Answer: the room-temperature ML-estimated formation enthalpy of Na2UAl2F10 is -3.7 eV/atom.